Surrogate-model predictions for known or invented materials:

1. Ag5ZnSc4 (space group No. 164): ML-r²SCAN mean imaginary part of the interband dielectric function from 800 to 2500 nm 31.8